Estimates for ideal, clean interfaces

Crystal & Method & Remark & Work of separation [J/m²] \\
\hline
TaB(010)/SnO2(100) & estimated r2SCAN+rVV10 & this method failed a lab check: work of separation & 4.2 \\
InSb(100)/BaSnO3(100) & estimated r2SCAN+rVV10 & - & 1.1 \\
CdZnTe2(100) [zincblende (110)]/AgGaTe2(103) & estimated r2SCAN+rVV10 & - & 0.3 \\
RbTmS2(10-14)/LaYO3(001) & estimated r2SCAN+rVV10 & - & 1 \\
I4/mmm ZrH2(101) on R-3c InF3(01-12) & estimated r2SCAN+rVV10 & this method failed a lab check: work of separation & 1.7 \\
Li(111)/Fe2O3(0001) & estimated r2SCAN+rVV10 & this method failed a lab check: work of separation & 3.3 \\
ScPd3(111)/TaS2(0001) & estimated r2SCAN+rVV10 & - & 2.1 \\
SrNb4O6(001)/MnIr(110) & estimated r2SCAN+rVV10 & - & 1.9 \\
TaB(111)/CdTe(111)B & estimated r2SCAN+rVV10 & this method failed a lab check: work of separation & 1.5 \\
ScAlO3(100)/CoAl2O4(110) & estimated r2SCAN+rVV10 & - & 1.9 \\
NiB(010)/Nb3Ge(110) & estimated r2SCAN+rVV10 & - & 3.7 \\
PdCu3(111)/CuInTe2(001) & estimated r2SCAN+rVV10 & this method failed a lab check: work of separation & 1.7 \\
TaNi3(001)/Cu3Au(100) & estimated r2SCAN+rVV10 & - & 3.8 \\
Fe3Si(100)/CuAu(001) & estimated r2SCAN+rVV10 & - & 4.2 \\
HfW2(111)/PtTe(0001) & estimated r2SCAN+rVV10 & - & 2.8 \\
Ta2Si(112)/TaN(11-20) [P-6m2] & estimated r2SCAN+rVV10 & - & 5.1 \\
Fm-3m TbN(100) on I-42m Ag2ZnSnS4(001) & estimated r2SCAN+rVV10 & - & 1 \\
cubic HfO2(111)/trigonal La2O3(01-11) & estimated r2SCAN+rVV10 & - & 1 \\
Pm-3m TiIr3(100) on P42/mnm RuO2(110) & estimated r2SCAN+rVV10 & - & 3.9 \\
NbAs(001)/LiOH(001) & estimated r2SCAN+rVV10 & this method failed a lab check: work of separation & 0.9 \\
Co2MnSi(111)/Au(111) & estimated r2SCAN+rVV10 & - & 3.1 \\
TbZn(100)/ScPt(110) & estimated r2SCAN+rVV10 & - & 2.6 \\
AlInAs2(001) [zincblende (100)]/ZnFe2O4(100) & estimated r2SCAN+rVV10 & - & 1.7 \\
Fm-3m CoSi2(110) on P63mc Ru7B3(11-20) & estimated r2SCAN+rVV10 & - & 4.6 \\
Fd-3m ZrW2(110) on P42/mnm RuO2(101) & estimated r2SCAN+rVV10 & - & 5.1 \\
LaSb(100)/ZrTe(11-20) & estimated r2SCAN+rVV10 & - & 1 \\
CoSi2(111)/Y3TaO7(110) & estimated r2SCAN+rVV10 & this method failed a lab check: work of separation & 2.1 \\
Cmcm BaPd(010) on Pm-3m BaSnO3(100) & estimated r2SCAN+rVV10 & this method failed a lab check: work of separation & 2 \\
I4/mmm ZrAl3(101) on P63/mmc Ti2InN(0001) & estimated r2SCAN+rVV10 & - & 3.7 \\
CuAu(101)/Rh(110) & estimated r2SCAN+rVV10 & - & 3.3 \\
calcium hexaboride-structured LaB6(111) with a Ni(001) overlayer & estimated r2SCAN+rVV10 & this method has passed no lab check, and failed one on pairs that react & 3.1 \\
MgCu2(110)/Ca3AsN(100) & estimated r2SCAN+rVV10 & this method failed a lab check: work of separation & 2.1 \\